# Neural-network predictions for known or invented materials

Compound & Space group & Case & Theory & Remark & Result \\
\hline
(101)-oriented Mn4Ce3Sb4 surface & Immm & - & ML-BEEF-vdW, on RPBE's structures & - & adsorption energy of H by BEEF-vdW -0.62 eV \\
Si6ZrN5 & C2/m & (10-1) surface & ML-r2SCAN meta-GGA & - & surface energy 1.10 J/m² \\
W2DyNaO8 & I-4 & - & ML-r2SCAN meta-GGA & - & shear modulus 39.7 GPa \\
Ba2CaTeO6 & Fm-3m & F on O's site & ML-r²SCAN with HSE06 band edges & further charges may be stable & transition level above valence band (+1/0) 3.72 eV \\
(112)-oriented Ni10Cu5Y4La6 surface & Pmmm & - & ML-RPBE & - & adsorption energy of O by RPBE -2.12 eV \\
(100)-oriented Co2Sr5 surface & C2/c & - & ML-RPBE & - & adsorption energy of CH3 by RPBE 0.40 eV \\
MnBr2 & P-3 & (0001) surface & ML-r²SCAN+D4 & - & ionization energy 6.74 eV \\
Mn2Fr3Ge2O10 & Imm2 & - & ML-r2SCAN meta-GGA & - & shear modulus 23.4 GPa \\
AlGaO3 & R32 & Mg_{Ga} & ML-HSE06 hybrid DFT & further charges may be stable & transition level above valence band (0/-1) 0.69 eV \\
amorphous As-Se (50 at.% Se, balance As) & - & - & ML-HSE06 hybrid DFT & a learned potential made the glass & predicted gap without tail states 2.07 eV \\
4H-SiC covered by a-Mg0.8Be0.2O & - & - & ML-r²SCAN with hybrid band edges & a learned potential made the glass; this method failed a lab check & electron barrier 0.17 eV \\
PtCdCl6 & P-31c & - & ML-r²SCAN+rVV10 & - & electron effective mass 4.7 electron masses \\
Si4C4HF & P3m1 & - & ML-r2SCAN meta-GGA & - & bulk modulus 83 GPa \\
amorphous silicon magnesium oxynitride (Si0.91Mg0.09O1.12N0.527) & - & - & an ML model of a learned potential & - & density 2.58 g/cm³ \\
GaNa6As3 & P-1 & - & ML-r²SCAN and r²SCAN+rVV10 & - & static dielectric constant 13.7 \\
P4mm PbTiO3(100) on P63/mmc AlTi4N3(0001) & - & - & ML-r²SCAN+rVV10 & this method failed a lab check & work of separation 3.31 J/m² \\